Task: estimate the ML-r2SCAN+U and HSE06 result for CoZnSrF6 in P-31c, No. 163.
Answer: optical reflectivity at photon energies below E_g 0.0347

Task: estimate the ML-HSE06 result for Ga5V2Nb3Sr10O30 in P-1, No. 2.
Answer: optical reflectivity at photon energies below E_g 0.127

Q: What does ML-HSE06 give for Cs3MgF5 in P4/mmm?
A: The optical reflectivity at photon energies below E_g is 0.0353.

Q: What does ML-HSE06 give for Cu3Nb3Li9CsSe14 in Pna2_1, No. 33?
A: The optical reflectivity at photon energies below E_g is 0.134.

Q: What does ML-HSE06 give for VSr2SbO6 in C2/m, No. 12?
A: The optical reflectivity at photon energies below E_g is 0.117.

Task: estimate the ML-HSE06 result for BaAlGeO4F in C2/c.
Answer: optical reflectivity at photon energies below E_g 0.0657

Task: estimate the ML-r2SCAN result for WMo2Gd6Nd3Cl9O18 in P6_3/m, No. 176.
Answer: optical reflectivity at photon energies below E_g 0.126

Q: What does ML-r2SCAN and PBEsol+U give for MnAs2S4 in Pnma, No. 62?
A: The optical reflectivity at photon energies below E_g is 0.258.

Task: estimate the ML-r2SCAN result for NiLuAs in F-43m, No. 216.
Answer: optical reflectivity at photon energies below E_g 0.374

Task: estimate the ML-r2SCAN+U and HSE06 result for CrMgF5 in P2_1/c, No. 14.
Answer: optical reflectivity at photon energies below E_g 0.0373

Task: estimate the ML-r2SCAN result for Cr2SrO7 in P2_1, No. 4.
Answer: optical reflectivity at photon energies below E_g 0.072

Task: estimate the ML-HSE06 result for AlAgSeS in Cc, No. 9.
Answer: optical reflectivity at photon energies below E_g 0.160

Task: estimate the ML-HSE06 result for KScMo2O8 in C2/c.
Answer: optical reflectivity at photon energies below E_g 0.087

Q: What does ML-HSE06 give for Gd2La3K5S10 in P-1, No. 2?
A: The optical reflectivity at photon energies below E_g is 0.123.

Q: What does ML-HSE06 give for K2Se in Fm-3m, No. 225?
A: The optical reflectivity at photon energies below E_g is 0.073.

Task: estimate the ML-HSE06 result for Ca2HfSiO6 in P21/c.
Answer: optical reflectivity at photon energies below E_g 0.099

Q: What does ML-r2SCAN give for Y2MgSnO6 in P21/c?
A: The optical reflectivity at photon energies below E_g is 0.106.

Task: estimate the ML-r2SCAN and r2SCAN+rVV10 result for SnPt2O6 in C2/m, No. 12.
Answer: optical reflectivity at photon energies below E_g 0.179

Task: estimate the ML-HSE06 result for Sn4Tm3Fr3Te2S18 in P1, No. 1.
Answer: optical reflectivity at photon energies below E_g 0.154

Task: estimate the ML-PBEsol+U result for AgLiF3 in Pnma, No. 62.
Answer: optical reflectivity at photon energies below E_g 0.098

Task: estimate the ML-r2SCAN result for VMgCaLiO5 in Cc, No. 9.
Answer: optical reflectivity at photon energies below E_g 0.091

Task: estimate the ML-r2SCAN+U and HSE06 result for ZnInMoF6 in P-31c.
Answer: optical reflectivity at photon energies below E_g 0.0554

Task: estimate the ML-r2SCAN result for SrGeAu2O6 in R-3, No. 148.
Answer: optical reflectivity at photon energies below E_g 0.136

Q: What does ML-r2SCAN give for Yb2Ge2O7 in Imma, No. 74?
A: The optical reflectivity at photon energies below E_g is 0.128.

Task: estimate the ML-r2SCAN result for MgCu2SiTe2Se2 in Fmm2, No. 42.
Answer: optical reflectivity at photon energies below E_g 0.235

Task: estimate the ML-HSE06 result for AgGaS2O8 in C2/m, No. 12.
Answer: optical reflectivity at photon energies below E_g 0.0592

Task: estimate the ML-r2SCAN result for LaWSbO6 in Pca21.
Answer: optical reflectivity at photon energies below E_g 0.130

Task: estimate the ML-HSE06 result for LiCu5P2S8 in Pm.
Answer: optical reflectivity at photon energies below E_g 0.191

Task: estimate the ML-r2SCAN and r2SCAN+rVV10 result for YSO3(NO3) in Cmce.
Answer: optical reflectivity at photon energies below E_g 0.0595

Q: What does ML-HSE06 give for SrO3 in Aea2, No. 41?
A: The optical reflectivity at photon energies below E_g is 0.0583.

Task: estimate the ML-HSE06 result for BiCa3As in Pmmn, No. 59.
Answer: optical reflectivity at photon energies below E_g 0.253

Task: estimate the ML-HSE06 result for ScYBa3S6 in R-3c, No. 167.
Answer: optical reflectivity at photon energies below E_g 0.153